orthorhombic Cd2ZnSe3 (Imm2, no. 44)
functional: ML-r²SCAN
transverse sound speed: 1.85 km/s

monoclinic SrVF4 (C2/c, no. 15)
functional: ML-r²SCAN+U
transverse sound speed: 2.72 km/s

orthorhombic Pt5In3 (Cmmm, no. 65)
functional: ML-r²SCAN
transverse sound speed: 1.80 km/s

triclinic Rb2In10Cu4GeS16 (P-1, no. 2)
functional: ML-r²SCAN+rVV10
transverse sound speed: 2.11 km/s